Estimated by a model fitted to DFT

With ML-HSE06, we obtain for C replacing an O atom next to a vacant Al site in alpha-Al2O3 [R-3c] a fixed-charge binding energy (q = -1) of 4.04 eV.

With surrogate HSE06, we obtain for P on N's site next to Y on B's site in BN [F-43m] a binding energy (positive if they attract) (P_N(0) + Y_B(0) → P_N–Y_B(0)) of -0.53 eV.